# ML estimates

Calculations on KTaSi2O7 (P4bm) with ML-DFT (r2SCAN) yield a first-order pressure coefficient of the electronic gap of 21 meV/GPa.
With ML-DFT (r2SCAN), we obtain for SmMn₄Pt₈ (I4/mmm, tetragonal) (remark: 4f moments left out) a spin polarisation of the current of 16 %.